Estimated by a model fitted to DFT

surrogate HSE06 gives the 1NN complex of one H atom in an interstitial position with Si substituting for Zn in cubic ZnSe (remark: shallow levels aren't counted) a transition level above valence band (+3/+1) of 0.6 eV.

surrogate HSE06 gives F on the O sublattice with the Sr-on-Si substitution as its nearest neighbour in hafnon, HfSiO4 (remark: shallow levels aren't counted) a transition level above valence band (0/-1) of 1.89 eV.

ML-HSE06 predicts that Mg atom at an interstitial site in charge state 0 in SiC (4H) has a hopping barrier for long-range diffusion of 2.04 eV.

ML-predicted HSE06 predicts that B on Be's site next to interstitial Cr in wurtzite BeO [P63mc] (remark: shallow levels aren't counted) has a ε(0/-1) − E_V of 6.81 eV.

ML-HSE06 predicts that the 1NN complex of Si substituting for N with one Zn atom in place of a host Al atom in wurtzite AlN has a complex binding energy with E_F at mid-gap of 0.34 eV.

ML-HSE06 gives a single Hf vacancy paired with the N-on-O substitution at nearest-neighbour distance in HfO2 [Pca21] (remark: shallow levels aren't counted) a +3/0 thermodynamic level below the CBM of 3.95 eV.

ML-estimated HSE06 predicts that Te atom at an interstitial site in charge state +2 in La2O3 (hexagonal) has a migration barrier of 1.09 eV.

estimated HSE06 predicts that a single Na atom replacing Ga next to Zn occupying one Ga site in wurtzite GaN has an equilibrium binding energy at the valence band's top of 1.07 eV.

ML-predicted r2SCAN predicts that Co-site Si with an adjacent Co vacancy in Co [P63/mmc] (hcp) has a migration energy of 0.81 eV.

ML-predicted r2SCAN predicts that interstitially diffusing N, q = -2 in CdTe (zinc-blende) has a migration barrier of 1.04 eV.

ML-HSE06 gives Zr on Ca's site next to interstitial C in fluorite CaF2 a binding energy associated with Zr_Ca(+2) + C_i(+1) → Zr_Ca–C_i(+3) of -0.5 eV.

ML-HSE06 predicts that indium at a zirconium site beside indium in place of one hafnium atom in HfZrO4 [Pc] (an ordered alloy) (remark: shallow levels aren't counted) has a transition level above valence band (0/-2) of 1.09 eV.

ML-estimated HSE06 predicts that Mn at an interstitial site with a single Ca atom replacing W as its nearest neighbour in 2H-WS2 [P63/mmc] has a binding energy for all-neutral constituents of 3.39 eV.

ML-predicted HSE06 gives As on O's site next to In on Ga's site in monoclinic Ga2O3 a binding energy, neutral complex from neutral partners of -0.05 eV.

surrogate HSE06 predicts that one N atom in place of a host O atom in the first coordination shell of As on the Cu sublattice in cuprite Cu2O has a charge-neutral pair binding energy of 1.68 eV.

surrogate HSE06 predicts that the O_N-Fe_i pair in β-Si3N4 has a defect-pair binding energy for O_N(+1) + Fe_i(0) → O_N–Fe_i(+1) of 0.49 eV.

surrogate r2SCAN predicts that N_i^0 in MgO (rock-salt) has a migration barrier of 1.49 eV.

ML-predicted HSE06 predicts that B occupying one Zr site with the Ca-on-Zr substitution as its nearest neighbour in monoclinic ZrO2 (remark: shallow levels aren't counted) has a transition level above valence band (-1/-3) of 1.89 eV.

ML-HSE06 predicts that diffusing Mn interstitials in the +3 charge state in BAs (zinc-blende) has a migration barrier of 2.11 eV.

surrogate HSE predicts that a vanadium interstitial defect next to B on the In site in zincblende indium monophosphide has a pair binding energy (positive = bound) for Fermi level at the valence band maximum of 0.6 eV.

estimated HSE06 predicts that a nearest-neighbor pair of interstitial H and P in place of one Si atom in α-quartz SiO2 (remark: shallow levels aren't counted) has a 0/-2 thermodynamic level (from VBM) of 7.21 eV.

estimated HSE06 predicts that Sb occupying one Ge site and interstitial Li side by side in SiGe, ordered as zinc blende (the real alloy is random) has a neutral binding energy of 0.09 eV.

ML-predicted HSE06 predicts that the Cu_i defect immediately neighbouring Te on the Si sublattice in diamond cubic Si [Fd-3m] has a binding energy of the pair in charge state 0 of 0.61 eV.

surrogate HSE06 gives N at a site normally held by P and Ni occupying one Ga site on neighbouring sites in zinc-blende GaP [F-43m] a charge-neutral pair binding energy of 0.1 eV.

ML-estimated HSE06 predicts that Ga substituting for Al paired with substitutional W on the Al sublattice in α-Al2O3 has a binding energy for Ga_Al(0) + W_Al(0) → Ga_Al–W_Al(0) of -0.01 eV.

ML-predicted HSE06 predicts that substitutional Y on the In site as a nearest neighbour of the F-on-As substitution in CuAu-I ordered InGaAs2 [P-4m2] (an ordered alloy) (remark: shallow levels aren't counted) has a transition level above valence band (+2/0) of 0.41 eV.

ML-estimated r2SCAN gives interstitial hydrogen diffusion in In2O3 [Ia-3] (bixbyite, charge -1) a hopping barrier for long-range diffusion of 1.45 eV.

ML-HSE06 gives the Al-on-C substitution and Sb on the C sublattice on neighbouring sites in diamond an energy released by the reaction Al_C(0) + Sb_C(+1) → Al_C–Sb_C(+1) of 0.55 eV.

ML-HSE06 predicts that a complex of an As_Ga substitution and a missing As atom in zinc-blende GaAs has a binding energy for all-neutral constituents of 1.72 eV.

ML-HSE06 gives iodine on the sulfur site paired with a hydrogen interstitial in cubic ZnS (remark: shallow levels aren't counted) a location of ε(+2/0) above the valence band edge of 1.59 eV.

ML-HSE06 predicts that Al substituting for Zn directly beside one P atom in place of a host Zn atom in InGaZnO4 [P2/m] (an ordered alloy) (remark: shallow levels aren't counted) has a ε(+4/+2) − E_V of 2.03 eV.

estimated HSE06 gives Fe(Ge) diffusing via V(Ge) [-4] in GeO2 [P42/mnm] (rutile) a migration barrier of 2.73 eV.